Rough figures, taken from calculations and perturbed at random

* HfZrO4 (space group Pc), nearest-neighbour pair of one Sr atom in place of a host Hf atom and the Sr_Hf substitutional defect, an ordered alloy: approximate HSE06 (remark: the host may rearrange around Sr_Hf–Sr_Hf(+1); a lower state of Sr_Hf–Sr_Hf(+1) may be missing; the host may rearrange around Sr_Hf–Sr_Hf(0)) +1/0 ionization level above the VBM 0.5 eV
* monoclinic HfO2, Au_i with charge -1: approximate HSE06 (remark: The r2SCAN search in 96 sites also met a path whose top is at only about 1.6 eV) kinetic barrier to long-range diffusion (within the (1 0 0) plane) 2.03 eV
* rock-salt MgO, vacancy on the Mg sublattice in the first coordination shell of a vacant Mg site: approximate HSE06 -2/-3 level relative to the VBM 2.26 eV
* zinc-blende ZnS, S vacancy next to the S vacancy: approximate HSE06 complex binding energy with E_F at the valence band's top -1.79 eV
* In2O3, Cu on interstitial sites with charge +2, bixbyite, unpaired electrons: 1: approximate HSE06 hopping barrier for long-range diffusion (in all three dimensions) 0.33 eV
* hafnon, HfSiO4, P replacing a Si atom next to a Si_Hf substitution: approximate HSE06 neutral binding energy 2.26 eV
* Y2O3 (space group Ia-3), migration of interstitial As, bixbyite, charge +3: approximate r2SCAN hopping barrier for long-range diffusion (in all three dimensions) 1.79 eV
* 4H-SiC, Cl at a C site next to P replacing a Si atom: approximate HSE06 energy of the 0/-1 transition above the valence band top 3.26 eV
* α-Al2O3, V_Al defect next to one N atom in place of a host O atom: approximate HSE06 (remark: N_O–v_Al(+1) can rearrange into a lower defect; N_O–v_Al can rearrange into a lower defect; v_Al can rearrange into a lower defect) reaction energy gain for N_O(+1) + v_Al(0) → N_O–v_Al(+1) 4.97 eV
* wurtzite GaN, 1NN complex of N at an interstitial site with substitutional Al on the Ga site: approximate HSE06 fixed-charge binding energy for Al_Ga(0) + N_i(0) → Al_Ga–N_i(0) 0.32 eV
* germanium, Bi_Ge-N_Ge complex: approximate HSE06 E_B (neutral) 1.82 eV
* monoclinic ZrO2, vacancy-mediated Ta_Zr (V_Zr partner), q = -3: approximate HSE06 long-range migration barrier (along [0 0 1]) 2.76 eV
* diamond cubic Si, complex of a Ga atom occupying a Si site and an extra, interstitial C atom: approximate HSE06 (remark: the host may rearrange around Ga_Si–C_i(+1)) ε(+1/0) − E_V 0.65 eV
* ZnSe (space group F-43m), 0 state of S interstitial, zinc-blende: approximate HSE06 migration barrier (in all three dimensions) 0.54 eV
* 2H-WS2 (space group P63/mmc), O_S-Re_W complex: approximate HSE06 (remark: the donor level of Re_W is probably too deep) binding energy when E_F lies at mid-gap -0.61 eV
* cubic Sc2O3 (space group Ia-3), Al on Sc's site next to a vacancy of O: approximate HSE06 +2/+1 level relative to the VBM 4.15 eV